Machine-learning estimates, not calculations

With estimated DFT-HSE06, we obtain for F on the P site next to O on the P site in zinc-blende indium(III) phosphide a binding energy (positive if they attract) (F_P(+2) + O_P(+1) → F_P–O_P(+3)) of -0.13 eV.

Calculations on Cl on the O site next to a vacant O site in C-type yttria with ML-estimated DFT-HSE06 yield a binding energy (positive if they attract) (Cl_O(+1) + v_O(+1) → Cl_O–v_O(+2)) of 0.02 eV.

Calculations on Y on Sn's site next to interstitial Be in α-SnO [P4/nmm] with estimated DFT-HSE06 yield a binding energy (positive if they attract) (Y_Sn(+1) + Be_i(+2) + e⁻ → Y_Sn–Be_i(+2)) of -0.26 eV.

Calculations on Al on In's site next to Ca on Ga's site in CuAu-I ordered InGaAs2 [P-4m2] (an ordered alloy) with estimated DFT-HSE06 yield a binding energy (positive if they attract) (Fermi level at mid-gap) of 0.08 eV.

Calculations on N on C's site next to interstitial Cu in 3C-SiC [F-43m] with ML-estimated DFT-HSE06 yield a binding energy (positive if they attract) (between neutral defects) of 0.99 eV.

Calculations on W on the Hf site next to a Cr interstitial defect in monoclinic hafnia with surrogate DFT-HSE06 yield a binding energy (positive if they attract) (between neutral defects) of 0.62 eV.

With ML-DFT-HSE06, we obtain for C on the S site next to Sc on the Mo site in 2H-molybdenum disulphide a binding energy (positive if they attract) (C_S(0) + Sc_Mo(-1) → C_S–Sc_Mo(-1)) of 0.49 eV.

Calculations on F on the Sb site next to O on the Sb site in gallium antimonide-I with ML-predicted DFT-HSE06 yield a binding energy (positive if they attract) (Fermi level at the valence band's top) of 0.35 eV.

With ML-estimated DFT-HSE06, we obtain for P on Te's site next to interstitial O in ZnTe [F-43m] a binding energy (positive if they attract) (P_Te(-1) + O_i(+1) → P_Te–O_i(0)) of 0.84 eV.

With ML-estimated DFT-HSE06, we obtain for Mg on the Sn site next to Mg on the Sn site in cassiterite (stannic oxide) a binding energy (positive if they attract) (between neutral defects) of 1.73 eV.

Calculations on Ge on the Hf site next to a Hf-on-O antisite in hafnon (hafnium orthosilicate) with ML-predicted DFT-HSE06 yield a binding energy (positive if they attract) (Ge_Hf(-1) + Hf_O(0) → Ge_Hf–Hf_O(-1)) of 3.48 eV.

With surrogate DFT-HSE06, we obtain for Ca on Si's site next to interstitial Li in diamond cubic Si [Fd-3m] a binding energy (positive if they attract) (between neutral defects) of 1.4 eV.

With estimated DFT-HSE06, we obtain for Ba on the Ga site next to Lu on the Ga site in monoclinic gallium(III) oxide a binding energy (positive if they attract) (Ba_Ga(+1) + Lu_Ga(0) → Ba_Ga–Lu_Ga(+1)) of 0.25 eV.

With estimated DFT-HSE06, we obtain for Te on O's site next to interstitial N in Cu2O [Pn-3m] a binding energy (positive if they attract) (Te_O(0) + N_i(+1) → Te_O–N_i(+1)) of 0.71 eV.

Calculations on F on the O site next to an O interstitial in baddeleyite (zirconium dioxide) with ML-DFT-HSE06 yield a binding energy (positive if they attract) (Fermi level at the conduction band's bottom) of 0.98 eV.

With estimated DFT-HSE06, we obtain for interstitial C next to interstitial O in beta-Si3N4 [P63/m] a binding energy (positive if they attract) (C_i(0) + O_i(-2) → C_i–O_i(-2)) of 1.57 eV.

With ML-estimated DFT-HSE06, we obtain for Si on the Al site next to a N interstitial defect in theta-aluminum oxide a binding energy (positive if they attract) (Fermi level at mid-gap) of 1.08 eV.

With estimated DFT-HSE06, we obtain for a Be interstitial defect next to a Li interstitial defect in ordered Hf0.5Zr0.5O2 [Pc] (alloy in an ordered configuration) a binding energy (positive if they attract) (Be_i(0) + Li_i(+1) → Be_i–Li_i(+1)) of 0.24 eV.

With surrogate DFT-HSE06, we obtain for Mg on the Al site next to Mo on the Al site in w-aluminum nitride a binding energy (positive if they attract) (Mg_Al(-1) + Mo_Al(-1) → Mg_Al–Mo_Al(-2)) of -0.41 eV.

Calculations on interstitial Cu next to interstitial Zn in wurtzite ZnO [P63mc] with ML-DFT-HSE06 yield a binding energy (positive if they attract) (Fermi level at mid-gap) of -0.75 eV.

With ML-DFT-HSE06, we obtain for an As-on-Ga antisite next to a Be interstitial defect in zinc-blende gallium(III) arsenide a binding energy (positive if they attract) (between neutral defects) of 1.14 eV.

Calculations on C on O's site next to Sn on Ge's site in rutile GeO2 [P42/mnm] with ML-estimated DFT-HSE06 yield a binding energy (positive if they attract) (Fermi level at the conduction band's bottom) of 0.16 eV.

Calculations on Ga on the F site next to a C interstitial defect in fluorite calcium fluoride with ML-DFT-HSE06 yield a binding energy (positive if they attract) (Ga_F(+2) + C_i(+1) → Ga_F–C_i(+3)) of 1.18 eV.

Calculations on a C interstitial defect next to a H interstitial defect in rock-salt magnesia with estimated DFT-HSE06 yield a binding energy (positive if they attract) (C_i(0) + H_i(-1) → C_i–H_i(-1)) of 2.6 eV.

Calculations on a Cl interstitial defect next to a K interstitial defect in hexagonal lanthana with ML-estimated DFT-HSE06 yield a binding energy (positive if they attract) (Cl_i(-1) + K_i(+1) → Cl_i–K_i(0)) of 0.44 eV.

With estimated DFT-HSE06, we obtain for W on the Ga site next to a vacant Ga site in wurtzite gallium(III) nitride [P63mc] a binding energy (positive if they attract) (W_Ga(+1) + v_Ga(-3) → W_Ga–v_Ga(-2)) of 2.06 eV.

Calculations on Te on the N site next to a Cl interstitial defect in sinoite (disilicon dinitride oxide) with ML-DFT-HSE06 yield a binding energy (positive if they attract) (Fermi level at the valence band's top) of -0.37 eV.

With ML-predicted DFT-HSE06, we obtain for Si on the Ga site next to a Ni interstitial defect in zinc-blende gallium(III) phosphide a binding energy (positive if they attract) (between neutral defects) of 0.09 eV.

Calculations on Au on C's site next to interstitial H in C [Fd-3m] with ML-estimated DFT-HSE06 yield a binding energy (positive if they attract) (Fermi level at the conduction band's bottom) of 0.81 eV.

With surrogate DFT-HSE06, we obtain for a Cu interstitial defect next to a F interstitial defect in alpha-quartz silicon dioxide [P3221] a binding energy (positive if they attract) (Fermi level at mid-gap) of 1.45 eV.

Calculations on a substitutional Te dopant next to a H interstitial defect in germanium-I with estimated DFT-HSE06 yield a binding energy (positive if they attract) (between neutral defects) of 1.82 eV.

Calculations on Te on the As site next to a F interstitial defect in zinc-blende aluminum arsenide with ML-predicted DFT-HSE06 yield a binding energy (positive if they attract) (Te_As(+1) + F_i(+1) → Te_As–F_i(+2)) of -0.32 eV.